{"formula": "Pb(001) coating on MgF₂(110)", "xc": "ML-r2SCAN+rVV10 with HSE06 band edges", "Schottky barrier to the conduction band [eV]": 2.34}
{"formula": "Cu(001) coating on CaZrO₃(001)", "xc": "ML-r2SCAN+rVV10 with HSE06 band edges", "Schottky barrier to the conduction band [eV]": 1.81}
{"formula": "Os(0001) coating on MgF₂(100)", "xc": "ML-r2SCAN+rVV10 with HSE06 band edges", "Schottky barrier to the conduction band [eV]": 3.25}
{"formula": "Ag(111) on CaSnO3(001) (orthorhombic perovskite structure)", "xc": "ML-r2SCAN+rVV10 with HSE06 band edges", "Schottky barrier to the conduction band [eV]": 0.91}
{"formula": "Tl(0001) coating on SrO(110)", "xc": "ML-r2SCAN+rVV10 with HSE06 band edges", "Schottky barrier to the conduction band [eV]": 1.55}
{"formula": "Bi(0001) coating on AlN(112̄0)", "xc": "ML-r2SCAN+rVV10 with HSE06 band edges", "Schottky barrier to the conduction band [eV]": 3.25}
{"formula": "Cu(111) coating on LaInO₃(100)", "xc": "ML-r2SCAN+rVV10 with HSE06 band edges", "Schottky barrier to the conduction band [eV]": 1.58}
{"formula": "Bi(0001) on MgTiO3(0001) (ilmenite structure)", "xc": "ML-r2SCAN+rVV10 with HSE06 band edges", "Schottky barrier to the conduction band [eV]": 2.55}
{"formula": "Pb(111) coating on MgO(110)", "xc": "ML-r2SCAN+rVV10 with HSE06 band edges", "Schottky barrier to the conduction band [eV]": 3.06}
{"formula": "Ta(110) coating on CeO₂(111)", "xc": "ML-r2SCAN+rVV10 with HSE06 band edges", "Schottky barrier to the conduction band [eV]": 0.65}
{"formula": "Pt(111) coating on MgTiO₃(0001)", "xc": "ML-r2SCAN+rVV10 with HSE06 band edges", "Schottky barrier to the conduction band [eV]": 3.32}
{"formula": "Ni(001) coating on MgSiN₂(010)", "xc": "ML-r2SCAN+rVV10 with HSE06 band edges", "Schottky barrier to the conduction band [eV]": 3.03}